Estimated by a model fitted to DFT

titanium aluminide (101)/Sr-terminated strontium stannate (010) stack / ML-predicted r2SCAN+rVV10 (remark: this method failed a lab check: a work of adhesion's change between two substrates) / interface separation energy: 1.3 J/m2
sodium nitrate (101̄1) grown on zinc monoarsenide (001) / ML-predicted r2SCAN+rVV10 / work of separation per unit area: 0.2 J/m2
lithium(110)/yttrium tantalate (1̄11) stack / ML-predicted r2SCAN+rVV10 (remark: this method failed a lab check: a work of adhesion's change between two substrates) / interface separation energy: 1.2 J/m2
hafnium nitride (100) grown on lead selenide (100) / ML-predicted r2SCAN+rVV10 (remark: this method failed a lab check: work of separation) / work of separation per unit area: 1.6 J/m2
Pd(001) on MgCO3(10−14) (calcite structure) / ML-predicted r2SCAN+rVV10 (remark: this method failed a lab check: a work of adhesion's change between two substrates) / interface separation energy: 0.7 J/m2
aluminum antimonide (100) grown on Cu₂CdSnTe₄(001) / ML-predicted r2SCAN+rVV10 / work of separation per unit area: 1.6 J/m2
copper dialuminide (211) grown on ceria(111) / ML-predicted r2SCAN+rVV10 (remark: this method failed a lab check: work of separation) / work of separation per unit area: 1.7 J/m2
F-43m InSb(110) on Fm-3m Na2S(110) / ML-predicted r2SCAN+rVV10 / work of separation per unit area: 0.8 J/m2